Estimated by a model fitted to DFT

Crystal & Method & Remark & Work of separation [J/m²] \\
\hline
P6_3/mmc AuSn (10-10) on top of P6_3/mmc LaSeF (10-10) & ML-estimated r²SCAN+rVV10 & this method failed a lab check: work of separation & 0.38 \\
Pm-3n V3Ge (111) on top of P6_3/mmc Hf2S (10-10) & ML-estimated r²SCAN+rVV10 & - & 3.25 \\
I4/mmm HfH2 (112) on top of Fm-3m NbC (100) & ML-estimated r²SCAN+rVV10 & - & 2.87 \\
Pm-3n V3Sb(110) on P63/mmc Ti(0001) & ML-estimated r²SCAN+rVV10 & - & 4.91 \\
Pm-3m NbIr3(100) on C2/m Nb2Se(001) & ML-estimated r²SCAN+rVV10 & - & 2.78 \\
In (101)–δ-MoN-structured MoN (10−11) interface & ML-estimated r²SCAN+rVV10 & this method has passed no lab check, and failed one on pairs that react & 2.07 \\
Pnma Ru2Si (010) on top of F-43m ErNiSb (110) & ML-estimated r²SCAN+rVV10 & this method failed a lab check: work of separation & 3.19 \\
Fm-3m Au (100) on top of Cmcm ScSi (010) & ML-estimated r²SCAN+rVV10 & - & 2.76 \\
R-3m KNdTe2 (0001) on top of R-3m KLaTe2 (0001) & ML-estimated r²SCAN+rVV10 & - & 0.91 \\
P6_3/mcm Hf5Si3 (0001) on top of P6_3/mmc Li3As (0001) & ML-estimated r²SCAN+rVV10 & this method failed a lab check: work of separation & 2.2 \\
Hf (0001)–rutile-structured SnO2 (110) interface & ML-estimated r²SCAN+rVV10 & this method failed a lab check: a work of adhesion's change between two substrates & 4.69 \\
P63/mmc Hf(10-10) on P213 RhSi(100) & ML-estimated r²SCAN+rVV10 & - & 3.97 \\
Fm-3m LiH(100) on Fd-3m Ge(110) & ML-estimated r²SCAN+rVV10 & - & 0.46 \\
Fm-3m Pd (110) on top of P6_3/mmc AgCoO2 (0001) & ML-estimated r²SCAN+rVV10 & this method failed a lab check: work of separation & 2.81 \\
C2/m TiO(001) on P-3m1 Er2O2Se(0001) & ML-estimated r²SCAN+rVV10 & this method failed a lab check: work of separation & 2.26 \\
Cmcm YGe3(010) on R-3m CaCN2(11-20) & ML-estimated r²SCAN+rVV10 & this method failed a lab check: work of separation & 0.92 \\
Im-3m Nb (100) on top of I4/mmm Ba4Sb2O (101) & ML-estimated r²SCAN+rVV10 & this method failed a lab check: work of separation & 1.32 \\
I4/mmm Pt2Si (100) on top of Pnnm RuAs2 (001) & ML-estimated r²SCAN+rVV10 & this method failed a lab check: work of separation & 2.48 \\
P-3m1 BaMg2As2(0001) on Fm-3m SrCl2(111) & ML-estimated r²SCAN+rVV10 & - & 0.28 \\
Pbam Ru5Si3 (100) on top of C2/m As2Te3 (100) & ML-estimated r²SCAN+rVV10 & this method failed a lab check: work of separation & 2.82 \\
P6/mmm TaB2 (10-11) on top of R-3c CaCO3 (10-14) & ML-estimated r²SCAN+rVV10 & this method failed a lab check: work of separation & 0.72 \\
Co(0001) on B-ended Ta2B(001) (CuAl2 structure) & ML-estimated r²SCAN+rVV10 & this method has passed no lab check, and failed one on pairs that react & 4.83 \\
P4/mbm Hf3Si2 (100) on top of R-3m RbHoO2 (10-14) & ML-estimated r²SCAN+rVV10 & this method failed a lab check: work of separation & 1.81 \\
R-3m PdCoO2(0001) on I4/mmm Ba4As2O(001) & ML-estimated r²SCAN+rVV10 & this method failed a lab check: work of separation & 2.26 \\
I4/mmm ZrH2(101) on P6/mmm TiB2(0001) & ML-estimated r²SCAN+rVV10 & - & 3.68 \\
Pm-3m TaIr3 (111) on top of Fm-3m LaSb (100) & ML-estimated r²SCAN+rVV10 & - & 2.5 \\
Fd-3m LiGa (110) on top of Pm-3m Ti3AlC (100) & ML-estimated r²SCAN+rVV10 & - & 2.13 \\
Pnma Ni2Ge (100) on top of Im-3m Fe (100) & ML-estimated r²SCAN+rVV10 & - & 3.32 \\
Im-3m Cr (110) on top of P6_422 TaSi2 (10-10) & ML-estimated r²SCAN+rVV10 & - & 3.88 \\
P-6m2 MoC (10-10) on top of Pnma SrCaGe (100) & ML-estimated r²SCAN+rVV10 & this method failed a lab check: work of separation & 1.43 \\
Cmcm ZrGe2(001) on P63/mmc Cd(10-10) & ML-estimated r²SCAN+rVV10 & - & 1.42 \\
AgMg (110)–Si-terminated W5Si3-structured Mo5Si3 (110) interface & ML-estimated r²SCAN+rVV10 & this method has passed no lab check, and failed one on pairs that react & 2.01 \\